# Predictions of a model fitted to DFT (not simulated directly)

crystal & functional & remark & result \\
\hline
Al0.75Ga0.25As0.8125P0.1875/GaAs heterojunction, (110) orientation, at the in-plane lattice constant of GaAs & ML-HSE06 + SOC & this method failed a lab check & valence band offset of Al0.75Ga0.25As0.8125P0.1875 with respect to GaAs -0.51 eV \\
AlxGa1−xAs (x = 0.3125)/AlAs1−xPx (x = 0.3125) heterojunction, (110) orientation, at the in-plane lattice constant of InP & ML-HSE06 + SOC & this method failed a lab check & valence band offset of Al0.3125Ga0.6875As with respect to AlAs0.6875P0.3125 0.45 eV \\
AlxGa1−xAs (x = 0.5625)/ZnSe1−xTex (x = 0.1875) heterojunction, (001) orientation, at the in-plane lattice constant of GaAs & ML-HSE06 + SOC & this method failed a lab check & valence band offset of Al0.5625Ga0.4375As with respect to ZnSe0.8125Te0.1875 0.30 eV \\
Hg0.375Zn0.625S0.9375Se0.0625/In0.625Ga0.375As0.125P0.875 heterojunction, (001) orientation, at the in-plane lattice constant of Zn0.875Cd0.125Se & ML-HSE06 + SOC & this method failed a lab check & valence band offset of Hg0.375Zn0.625S0.9375Se0.0625 with respect to In0.625Ga0.375As0.125P0.875 -0.59 eV \\